These calculated values have been blurred a little, so none is exact.

Property: migration barrier ΔEm in all three dimensions (upper limit); system: diffusion of C-site N via C vacancies in 4H-silicon carbide (1- charge state); approximate r2SCAN value: 5.1 eV.
At the approximate r2SCAN level, the activation barrier for migration along the (0 1 0) plane (upper bound) for Si_i migration in polar orthorhombic hafnium oxide (neutral charge state) is about 1.6 eV.
With approximate r2SCAN, the migration barrier ΔEm in all three dimensions (upper limit) for Fe_i migration in gallium nitride (1+ charge state, unpaired electrons: 3) is about 1.51 eV.
Approximate r2SCAN puts the activation barrier for migration along the (0 0 1) plane (upper bound) for Co migration by the interstitial mechanism in Ga2O3 (C2/m, β-phase, charge +1, unpaired electrons: 2) at 0.96 eV.
For Ag migration by the interstitial mechanism in GeO2 (P42/mnm, rutile, charge +1), approximate r2SCAN gives the migration barrier ΔEm in all three dimensions (upper limit) as 1.7 eV.
For reference, the approximate r2SCAN migration barrier ΔEm in all three dimensions (upper limit) for Sb migration by the interstitial mechanism in HfZrO4 (Pc, ordered ferroelectric, charge +5) (remark: The r2SCAN search in the smaller supercell gave a path whose top lies 0.3 eV above this path's highest saddle in that same cell; In r2SCAN the search met a form with two or more host atoms on other elements' sites, 2.4 eV under the path's top) is 3.57 eV.
The approximate r2SCAN data give the migration barrier ΔEm in all three dimensions (upper limit) for Ca_i migration in rutile germanium dioxide (2+ charge state) as 1.3 eV.
The approximate r2SCAN number for the migration barrier ΔEm in all three dimensions (upper limit) of Pd_i migration in θ-alumina (2+ charge state) is 2.05 eV.
With approximate r2SCAN, the migration barrier ΔEm in all three dimensions (upper limit) for diffusion of S-site Cl via S vacancies in bulk 2H-molybdenum disulfide (1+ charge state) (remark: In r2SCAN, at the highest saddle, a mostly empty level lies below the host's valence edge, so the defect may not quite hold this charge there) is 4.86 eV.
The approximate r2SCAN value of the activation barrier for migration along the (2 0 -1) plane (upper bound) for Mn_i migration in θ-alumina (neutral charge state, unpaired electrons: 3) is about 2.32 eV.
The migration barrier ΔEm in all three dimensions (upper limit) that approximate r2SCAN assigns to Mo_i migration in α-quartz germanium dioxide (2+ charge state, unpaired electrons: 2) is 1.25 eV.
The migration barrier ΔEm in all three dimensions (upper limit) that approximate r2SCAN assigns to Co_i migration in polar orthorhombic hafnium oxide (neutral charge state, unpaired electrons: 1) is about 2.83 eV.
Using approximate r2SCAN, we find that the migration barrier ΔEm in all three dimensions (upper limit) for Cl_i migration in 4H-silicon carbide (1+ charge state) is 1.8 eV.
Modelling Sb_i migration in rhombohedral yttrium oxyfluoride (1- charge state) (remark: In r2SCAN the search met a form with two or more host atoms on other elements' sites, 1.8 eV under the path's top) with approximate r2SCAN, one finds that the migration barrier ΔEm in all three dimensions (upper limit) is about 2.09 eV.
Approximate r2SCAN puts the migration barrier ΔEm in all three dimensions (upper limit) for Ag migration by the vacancy mechanism in TaN (P-6m2, WC-type, on Ta's site, paired with a vacancy of Ta) at about 4.09 eV.
Estimated migration barrier ΔEm in all three dimensions (upper limit) for Au_i migration in rhombohedral yttrium oxyfluoride (1+ charge state) (approximate r2SCAN): about 2.14 eV.
Approximate r2SCAN puts the activation barrier for migration along the (1 0 0) plane (upper bound) for Ta_i migration in θ-alumina (5+ charge state) (remark: r2SCAN's barrier changed by +0.77 eV from the smaller supercell to the larger, so it may not be converged in the cell's size; In r2SCAN a form with the displaced host atom further from the guest, or the host further rearranged, lies up to 0.3 eV below the lowest compact form; The r2SCAN search in 240 sites also met a path whose top is at only about 2.1 eV) at 2.15 eV.
Question: For S migration by the vacancy mechanism in SiC (P63mc, 4H, on Si's site, paired with a vacancy of Si, charge +1, unpaired electrons: 1), what is the migration barrier ΔEm in all three dimensions (upper limit) in approximate r2SCAN? Answer: 6.3 eV.
